- YCo$_{2}$RhGa$_{2}$(011) surface (Imma): ML-r2SCAN meta-GGA E$_{surf}$ 1.70 J m⁻²
- MnCo$_{3}$(0001) surface (P$\bar{6}$m2): ML-r2SCAN meta-GGA E$_{surf}$ 2.05 J m⁻²
- BaPb2O5 (Pnma), (100) surface: ML-r2SCAN meta-GGA E$_{surf}$ 0.59 J m⁻²
- Ca16SeS15 (I-43m), (100) surface: ML-r2SCAN meta-GGA E$_{surf}$ 0.53 J m⁻²
- Fe$_{5}$Pt(101) surface (Cmmm): ML-r2SCAN meta-GGA E$_{surf}$ 2.42 J m⁻²
- Hf$_{6}$RuMg$_{2}$(21$\bar{3}$0) surface (P$\bar{6}$2m): ML-r2SCAN meta-GGA E$_{surf}$ 1.68 J m⁻²
- Sc$_{2}$CS(10$\bar{1}$0) surface (P6$_{3}$/mmc): ML-r2SCAN meta-GGA E$_{surf}$ 1.22 J m⁻²
- NaBe2AlO4 (Pc), (210) surface: ML-r2SCAN meta-GGA E$_{surf}$ 1.31 J m⁻²